Estimates, from a fitted model

For each compound: ML-estimated bulk modulus [GPa]; ML-estimated enthalpy of formation ΔH_f [eV atom⁻¹]; ML-estimated melting point [K]; ML-estimated Young's modulus [GPa]; ML-estimated heat conductivity [W/(m K)]
NiH2 140, 0.01, 902, 158, 40
Rb2PtSb2 20, -0.53, 1013, 25.8, 0.78
La4.56Ti5B0.44O17.05 150, -3.58, 1879, 183, 1.6
Pd2Sn2Ca 80, -0.76, 1282, 60, 26
Cs3TbI6 10, -1.75, 992, 13.1, 0.43
Pd0.752Pt0.048Sr6.32W0.88 17, -0.04, 949, 19.9, 0.9
ZnAg2C4N4 20, 0.30, 524, 19.8, 1.1
Y4Ge(SeO)4 90, -2.68, 1750, 103, 1.7